Surrogate-model predictions

Within ML-estimated HSE06, Se_O–V_O pair carrying total charge +2 in α-quartz SiO2 is found to have a diffusion barrier of 3.94 eV. Ag_int in the +1 charge state in ZrO2 (tetragonal) was studied in ML-predicted r2SCAN, where its hopping barrier for long-range diffusion equals 1.7 eV. Within ML-predicted HSE06, N on the S site paired with a S vacancy [-1] in ZnS (zinc-blende) is found to have a long-range migration barrier of 2.68 eV. Si on interstitial sites in charge state +2 in C in Fd-3m (diamond-cubic) was studied in estimated r2SCAN, where its energy barrier for diffusion (excluding formation) equals 2.53 eV. Within ML-r2SCAN, Au_i in the +1 charge state in HfO2 (polar orthorhombic) is found to have a rate-limiting migration barrier of 1.29 eV. Within estimated HSE06, vacancy-mediated N diffusion in AlAs in F-43m (zinc-blende, on As's site, paired with a vacancy of As, charge 0) is found to have a migration barrier of 2.67 eV. Ti in interstitial configuration carrying total charge +2 in bixbyite In2O3 was studied in ML-estimated r2SCAN, where its migration barrier equals 1.66 eV. Vanadium migration by the interstitial mechanism in SiC in P63mc (4H, charge +3) was studied in ML-r2SCAN, where its migration barrier equals 2.72 eV.